# Output of a DFT surrogate for possibly hypothetical materials (not calculations)

ML-DFT-HSE06 run on trigonal BiTcPaO6 (P312) finished: predicted band gap = 2.87 eV
ML-DFT-r2SCAN run on LaZnSn (P63/mmc) finished: phonon-limited resistivity at 300 K = 51 μΩ cm
ML-r2SCAN+rVV10 with HSE06 band edges run on R3m NiS(10-11) on an I4/mmm Rb2HgO2(001) substrate (remark: this method failed a lab check) finished: electron barrier = 2.78 eV
an ML model of a dielectric-dependent hybrid + SOC run on interface of SrxPb1−xTiO3 (x = 0.5) with YScO3, coherently strained to (001)-oriented AgTaO3 (remark: this method failed a lab check) finished: electron barrier from the first layer into the second = 3.16 eV
ML-HSE06 + SOC run on Ge0.96875Sn0.03125/GaN on GaAs(001) (remark: this method failed a lab check) finished: electron barrier from the first layer into the second = 0.14 eV
ML-r2SCAN+rVV10 with HSE06 band edges run on monolayer PdSe2 on CoSi2(111) (remark: this method failed a lab check) finished: electron barrier = 1.02 eV
ML-r2SCAN+rVV10 run on amorphous In–Ge–Te–Se (20 at.% In, 21 at.% Ge, 36 at.% Te and 23 at.% Se) (remark: a learned potential made the glass) finished: formation energy = -0.21 eV/atom
ML-DFT-r2SCAN run on Sr3Ti2O6 (Imm2) finished: plasma frequency = 1.41 eV
ML-r2SCAN+rVV10 run on amorphous Al49C46La5 oxide (remark: a learned potential made the glass) finished: Young's modulus = 80 GPa
ML-DFT-r2SCAN run on monoclinic AuBe7Si (C2/m) finished: shear modulus = 79 GPa
ML-r2SCAN, quasi-harmonic to first order run on Sc2Ge (P-62m) finished: mean linear thermal expansion at 300 K by r2SCAN = 11.5 10⁻⁶/K
ML-r2SCAN+rVV10 with HSE06 band edges run on Im-3m Ta(100) on a Cmc21 Si2N2O(010) substrate (remark: this method failed a lab check) finished: electron barrier = 3.45 eV
ML-r2SCAN+rVV10 run on triclinic KRb3Nb2C8BrCl3 (P-1) finished: mean electron effective mass = 1.62 m_e
ML-r2SCAN and r2SCAN+rVV10 run on monoclinic GeTe (C2) finished: electronic permittivity = 20.3
ML-DFT-r2SCAN run on amorphous Si–Te–Se (30 at.% Si, 43 at.% Te and 27 at.% Se) (remark: a learned potential made the glass) finished: static dielectric constant = 8.7
ML-DFT-r2SCAN run on Sr2TiO4 (P2/c) finished: shear modulus = 37.5 GPa